# Output of a DFT surrogate for possibly hypothetical materials (not simulated directly)

* Y₃Pt₇Si₄ (#12): ML-r2SCAN meta-GGA shear modulus 67 GPa
* Nd3Mg4ZrN7 (P-1): ML-r2SCAN meta-GGA shear modulus 85 GPa
* RaTi₆O₁₃ (#2): ML-r2SCAN+rVV10 shear modulus 64 GPa
* Lu₃SiC (#63): ML-r2SCAN meta-GGA shear modulus 66 GPa
* Lu₂Be₄SiO₈ (#6): ML-r2SCAN meta-GGA shear modulus 112 GPa
* In2Te2S (P21/m): ML-r2SCAN meta-GGA shear modulus 9 GPa
* Ba₂TeSeO₆ (#157): ML-r2SCAN meta-GGA shear modulus 18 GPa
* Ag₂FeAlTe₄ (#115): ML-r2SCAN+rVV10 shear modulus 12 GPa
* Sc₃Cu₂Ag (#127): ML-r2SCAN meta-GGA shear modulus 40 GPa
* Cu2HfO5 (I4mm): ML-r2SCAN+U+rVV10 shear modulus 40 GPa
* TcPdGa₂ (#123): ML-r2SCAN meta-GGA shear modulus 73 GPa
* CsSc₆Te₈ (#10): ML-r2SCAN meta-GGA shear modulus 19 GPa